# Values estimated by a neural network for materials that may not exist

Within ML-r2SCAN+rVV10 with HSE06 band edges, Mg(0001)/4H-type SiC(10−10) is found to have an electron injection barrier of 1.6 eV.

Zn(0001) on LaScO3(001) (orthorhombic perovskite structure) was studied in ML-r2SCAN+rVV10 with HSE06 band edges, where its electron injection barrier equals 2.3 eV.

Li(110)/CaTiO3(001) was studied in ML-r2SCAN+rVV10 with HSE06 band edges, where its electron injection barrier equals -0.1 eV.

Sn(100)/diamond-type C(001) was studied in ML-r2SCAN+rVV10 with HSE06 band edges, where its electron injection barrier equals 4.4 eV.

Within ML-r2SCAN+rVV10 with HSE06 band edges, Os(0001)/KTaO3(110) is found to have an electron injection barrier of 0.0 eV.

Rh(111)/Ta2O5(111) was studied in ML-r2SCAN+rVV10 with HSE06 band edges, where its electron injection barrier equals 1.5 eV.

Au(001)/KMgF3(110) was studied in ML-r2SCAN+rVV10 with HSE06 band edges, where its electron injection barrier equals 4.2 eV.

Zn(0001)/Sr-ended SrZrO3(101) was studied in ML-r2SCAN+rVV10 with HSE06 band edges, where its electron injection barrier equals 1.8 eV.

Sn(100) on CaWO4(112) (scheelite structure) was studied in ML-r2SCAN+rVV10 with HSE06 band edges, where its electron injection barrier equals 1.3 eV.

Au(111)/quartz-type GeO2(0001) was studied in ML-r2SCAN+rVV10 with HSE06 band edges, where its electron injection barrier equals 0.8 eV.

Au(001)/YTaO4(−111) was studied in ML-r2SCAN+rVV10 with HSE06 band edges, where its electron injection barrier equals 2.3 eV.

Within ML-r2SCAN+rVV10 with HSE06 band edges, Sb(0001)/WO3(010) is found to have an electron injection barrier of 0.2 eV.

Rh(001) on Al2SiO5(101) (andalusite structure) was studied in ML-r2SCAN+rVV10 with HSE06 band edges, where its electron injection barrier equals 3.2 eV.

Ni(001)/diamond-type C(111) was studied in ML-r2SCAN+rVV10 with HSE06 band edges, where its electron injection barrier equals 4.0 eV.

Within ML-r2SCAN+rVV10 with HSE06 band edges, Rh(111) on HfGeO4(001) (scheelite structure) is found to have an electron injection barrier of 2.3 eV.

Within ML-r2SCAN+rVV10 with HSE06 band edges, La(111)/KBr(110) is found to have an electron injection barrier of 1.1 eV.